Estimates for ideal, clean interfaces

Calculations on the SrS2(112)/Ba2CaWO6(112) interface with surrogate r2SCAN+rVV10 yield a work of separation of 1.35 J/m².

With surrogate r2SCAN+rVV10, we obtain for the In(001)/NdTe(100) interface a work of separation of 1 J/m².

Calculations on the cubic GaN(110)/AgInTe2(110) interface with surrogate r2SCAN+rVV10 yield a work of separation of 0.95 J/m².

With surrogate r2SCAN+rVV10, we obtain for the Re(0001)/CuCl(111)A interface (remark: this method failed a lab check: work of separation) a work of separation of 2 J/m².

Calculations on the Mo2B(211)/Pt(111) interface with surrogate r2SCAN+rVV10 yield a work of separation of 5.03 J/m².

With surrogate r2SCAN+rVV10, we obtain for P-3m1 TiSe2(0001) on Im-3m Na(100) a work of separation of 1.16 J/m².

Calculations on Rh(001) on W5Si3(101) (W5Si3 structure) with surrogate r2SCAN+rVV10 (remark: this method has passed no lab check, and failed one on pairs that react) yield a work of separation of 5.31 J/m².

Calculations on the Hf5Ge3(10-10)/KLuS2(10-14) interface with surrogate r2SCAN+rVV10 (remark: this method failed a lab check: work of separation) yield a work of separation of 1.26 J/m².